Estimated by a model fitted to DFT

ML-estimated r²SCAN+rVV10 predicts that cubic Fe(100) on a cubic InP(100) substrate (remark: this method failed a lab check: work of separation) has an ideal work of separation of 2.98 J m-2.
ML-estimated r²SCAN+rVV10 predicts that Pnnm CuSe2(010) on I41md NbAs(001) has an ideal work of separation of 2.73 J m-2.
ML-estimated r²SCAN+rVV10 gives cubic HfN(100) on an orthorhombic CaTi2O4(001) substrate an ideal work of separation of 1.85 J m-2.
ML-estimated r²SCAN+rVV10 predicts that L12 NbIr3(100) on a GaSe(0001) [P63/mmc] substrate (remark: this method failed a lab check: work of separation) has an ideal work of separation of 1.31 J m-2.
ML-estimated r²SCAN+rVV10 gives Pm-3m HoHg(100) on Cmcm AgCuS(010) (remark: this method failed a lab check: work of separation) an ideal work of separation of 2.96 J m-2.
ML-estimated r²SCAN+rVV10 gives C15 YRh2(100) on a fcc Ag(100) substrate an ideal work of separation of 2.33 J m-2.
ML-estimated r²SCAN+rVV10 predicts that cubic HfRu(100) on a fcc Pt(100) substrate has an ideal work of separation of 6.59 J m-2.
ML-estimated r²SCAN+rVV10 gives hexagonal V2AlC(0001) on a C15 HfMo2(110) substrate an ideal work of separation of 4.77 J m-2.
ML-estimated r²SCAN+rVV10 predicts that fcc Al(110) on a rhombohedral RbHoO2(10-14) substrate (remark: this method failed a lab check: work of separation) has an ideal work of separation of 0.85 J m-2.
ML-estimated r²SCAN+rVV10 gives cubic RuAl(110) on a hcp Tl(10-11) substrate an ideal work of separation of 2.08 J m-2.
ML-estimated r²SCAN+rVV10 predicts that orthorhombic YGe3(010) on a cubic MgAg(110) substrate has an ideal work of separation of 1.94 J m-2.
ML-estimated r²SCAN+rVV10 predicts that tetragonal TiAl(101) on a hexagonal Ti(10-10) substrate has an ideal work of separation of 3.9 J m-2.
ML-estimated r²SCAN+rVV10 predicts that Cmc21 WP2(010) on P-3m1 MgCl2(0001) (remark: this method failed a lab check: work of separation) has an ideal work of separation of 0.17 J m-2.
ML-estimated r²SCAN+rVV10 predicts that Pt3Sn(111) on Sc-ended ScB2(11−21) (aluminium diboride structure) (remark: this method has passed no lab check, and failed one on pairs that react) has an ideal work of separation of 3.42 J m-2.
ML-estimated r²SCAN+rVV10 gives orthorhombic NiSi(111) on a fcc Au(110) substrate an ideal work of separation of 2.66 J m-2.
ML-estimated r²SCAN+rVV10 predicts that bcc Mo(110) on a fcc Au(110) substrate has an ideal work of separation of 3.36 J m-2.